Estimated by a model fitted to DFT

At the estimated r2SCAN+rVV10 level, I-42d ZnSiAs2(100) on P63/mmc CuAlO2(10-10) shows a work of separation of 0.77 J/m².
At the estimated r2SCAN+rVV10 level, titanium nitride (001) bonded to lanthanum oxide (0001) (remark: this method failed a lab check: a work of adhesion's change between two substrates) shows a work of separation of 1.02 J/m².
According to estimated r2SCAN+rVV10, F-43m ZnS(110) on R-3c NdAlO3(11-20) has a work of separation of 0.85 J/m².
At the estimated r2SCAN+rVV10 level, I4/m Nb5Se4(100) on R-3c AlF3(10-14) (remark: this method failed a lab check: work of separation) shows a work of separation of 0.88 J/m².